# Predictions of a model fitted to DFT for possibly hypothetical materials

| compound | space group | theory | result |
|---|---|---|---|
| tetragonal Ni9Cu2Zn | P4/mmm | ML-DFT-r2SCAN | unscreened Drude ħω_p 5.65 eV |
| rhombohedral Ca3Sc9In4Si4Ge8Rh2 | R3m | ML-DFT-r2SCAN | total density of states (TDOS) at EF 0.322 per eV per atom |